Surrogate-model predictions

film of PtS (110) on V2O5 (001); surrogate r2SCAN+rVV10; work of separation: 0.46 J/m²
film of AlInN2 (110) [wurtzite (10-10)] on BaMoO4 (101); surrogate r2SCAN+rVV10; work of separation: 1.11 J/m²
film of LiCoO2 (10-14) on tetragonal BaTiO3 (110); surrogate r2SCAN+rVV10; work of separation: 1.21 J/m²
film of Mo3B2 (110) on SrNb4O6 (001); surrogate r2SCAN+rVV10; work of separation: 1.96 J/m²
film of hexagonal MoTe2 (0001) on cubic GaN (111)A; surrogate r2SCAN+rVV10; work of separation: 0.78 J/m²
film of TlAlF4 (001) on MgS (100); surrogate r2SCAN+rVV10; work of separation: 0.27 J/m²
film of ZrTe (10-10) on Th (100); surrogate r2SCAN+rVV10; work of separation: 1.58 J/m²
film of Dy (0001) on Ti2GaC (0001); surrogate r2SCAN+rVV10; work of separation: 3.21 J/m²
film of bcc W (110) on MgSb2O6 (001); surrogate r2SCAN+rVV10 (remark: this method failed a lab check: work of separation); work of separation: 4.31 J/m²
film of NbO (100) on CsAgO (110); surrogate r2SCAN+rVV10 (remark: this method failed a lab check: work of separation); work of separation: 2.38 J/m²
film of Os (0001) on BaPd (010); surrogate r2SCAN+rVV10; work of separation: 1.73 J/m²
P63/mmc Er(0001) on Pm-3m NdCd(111); surrogate r2SCAN+rVV10; work of separation: 2.18 J/m²
film of Ca3Ti2O7 (100) on Ba4Sb2O (001); surrogate r2SCAN+rVV10; work of separation: 0.68 J/m²
Cmcm FeAl6(001) on Fm-3m Cu(100); surrogate r2SCAN+rVV10; work of separation: 2.96 J/m²
film of Cu (111) on AgGaS2 (110); surrogate r2SCAN+rVV10 (remark: this method failed a lab check: work of separation); work of separation: 1.42 J/m²
film of δ-NbN (100) on YZn (110); surrogate r2SCAN+rVV10; work of separation: 2.25 J/m²
film of TiAl3 (112) on orthorhombic CsPbBr3 (010); surrogate r2SCAN+rVV10 (remark: this method failed a lab check: work of separation); work of separation: 0.79 J/m²
R-3 YI3(0001) on Cmce FeSi2(110); surrogate r2SCAN+rVV10; work of separation: 0.36 J/m²
film of NbPd3 (001) on Pt3Si (10-1); surrogate r2SCAN+rVV10; work of separation: 4.01 J/m²
film of TbTe (100) on Ni3P (110); surrogate r2SCAN+rVV10; work of separation: 1.8 J/m²
V(110) on N-ended TaN(11−21) (ε-TaN structure); surrogate r2SCAN+rVV10 (remark: this method has passed no lab check, and failed one on pairs that react); work of separation: 4.8 J/m²
film of bcc W (100) on Ni2B (101); surrogate r2SCAN+rVV10; work of separation: 5.72 J/m²
film of MnF2 (110) on SrS (100); surrogate r2SCAN+rVV10; work of separation: 0.71 J/m²
film of CoSi2 (110) on K2PtS2 (001); surrogate r2SCAN+rVV10 (remark: this method failed a lab check: work of separation); work of separation: 0.51 J/m²
film of NbTe4 (110) on HfIr3 (110); surrogate r2SCAN+rVV10; work of separation: 2.42 J/m²
film of Zr5Te4 (110) on LaN (100); surrogate r2SCAN+rVV10 (remark: this method failed a lab check: work of separation); work of separation: 1.37 J/m²
Cmcm HfGe2(010) on Pnma SrCaSi(100); surrogate r2SCAN+rVV10 (remark: this method failed a lab check: work of separation); work of separation: 1.32 J/m²
film of perovskite CaSnO3 (100) on cubic PbTiO3 (110); surrogate r2SCAN+rVV10; work of separation: 2.82 J/m²
Pm-3m NiAl(111) on P63mc CuI(10-10); surrogate r2SCAN+rVV10 (remark: this method failed a lab check: work of separation); work of separation: 1.7 J/m²
film of PtSi (011) on HgI2 (001); surrogate r2SCAN+rVV10 (remark: this method failed a lab check: work of separation); work of separation: 0.67 J/m²
film of Cs2Se3 (010) on CoAl2O4 (100); surrogate r2SCAN+rVV10; work of separation: 0.93 J/m²
film of CaCrO4 (110) on Ba2TiO4 (010); surrogate r2SCAN+rVV10; work of separation: 0.99 J/m²